Neural-network predictions:

amorphous AsTeSe (atomic ratio As:Te:Se = 57:25:18) / ML-r2SCAN+rVV10 (remark: a learned potential made the glass) / formation energy: 0.08 eV/atom